Rough figures, taken from calculations and perturbed at random

Crystal	Symmetry	System	Theory	Remark	Transition level above valence band (-3/-4) [eV]
HfZrO4	Pc	nearest-neighbor pair of a missing hafnium atom and a tungsten atom occupying a hafnium site, an ordered alloy	approximate HSE06	W_Hf–v_Hf(-4) may not be converged; W_Hf–v_Hf can rearrange into a lower defect; a level of W_Hf–v_Hf may be missing	3.78